Pnma YF3(010)/F-43m BeTe(110) stack / ML-r²SCAN+rVV10 / interface dipole -0.97 eV
Mg2TiIr5P2 in P4/mbm, no. 127 / ML-r²SCAN / interband ε2 (5 eV) 9.8
LaAc5O12 in R-3m, no. 166 / ML-r²SCAN / mean phonon frequency 264 cm-1
KBiCu2O4 in P4/mmm / ML-r²SCAN / electron density of states mass 3.5 m_e
InSiSe in R-3m, no. 166, Se-site O / ML-r²SCAN+rVV10 with HSE06 band edges (remark: further charges may be stable) / transition level below conduction band (0/-1) 0.01 eV
HfTi2O6 in C2/m, no. 12 / ML-r²SCAN / Poisson ratio 0.316
BaHf6Fe2Co16 in P21/c / ML-r²SCAN / Debye temperature 316 K
C9H10ClFTe2Se in P-1, no. 2 / ML-r²SCAN+rVV10 / distance to the next conduction band 0.13 eV
LaAlAs2 in I4/mmm / ML-r²SCAN / colour CIELAB (L*) 69.3
SrLaMg4As2 in Amm2, no. 38 / ML-r²SCAN / resistivity times mean free path 43.2 ×10⁻¹⁶ Ω m²
ErMn12 in I-4m2 / ML-r²SCAN / highest plasma frequency 1.51 eV
Pnma CaZrO3(001)/Fm-3m SrS(100) stack / ML-r²SCAN+rVV10 / interface dipole 0.39 eV